Q: What does ML-r2SCAN give for YI (yttrium monoiodide) (R-3m)?
A: The shear modulus is 9.4 GPa.

Q: What does ML-r2SCAN give for SrPb2Cl6 (Pnnm)?
A: The shear modulus is 7.5 GPa.

Q: What does ML-r2SCAN give for Sr4La3ScGaPd3 (Imm2)?
A: The shear modulus is 14.2 GPa.

Task: estimate the ML-r2SCAN result for RuIrPd2 (R3m).
Answer: shear modulus 106 GPa

Q: What does ML-r2SCAN give for CoNiGeP (Pmc21)?
A: The shear modulus is 93 GPa.

Q: What does ML-r²SCAN+rVV10 give for LaSc2Sb3Pd3 (R-3m)?
A: The shear modulus is 40.4 GPa.

Task: estimate the ML-r2SCAN result for La2NiN2 (P6_3/mmc).
Answer: shear modulus 53 GPa

Task: estimate the ML-r²SCAN+U result for Ni13Rh2O16 (R-3m).
Answer: shear modulus 95 GPa